| crystal | symmetry | system | method | remark | result |
|---|---|---|---|---|---|
| tetragonal Si1 Te4 Y5(310) slab | I4/m | - | ML-RPBE | - | adsorption energy of H by RPBE 0.0 eV |
| SrRuGe | P4/nmm | (001) surface | ML-r²SCAN+rVV10 | - | surface energy 0.4 J/m² |
| LiCl(100)/CeO2(111) stack | - | - | ML-r²SCAN+rVV10 with HSE06 band edges | - | valence offset (film less substrate) -0.1 eV |
| largely disordered AgPb gate on a-ZrO2, with 7 O/nm² at the interface | - | - | ML-r2SCAN | a learned potential made the glass; this method failed a lab check | effective work function 5.0 eV |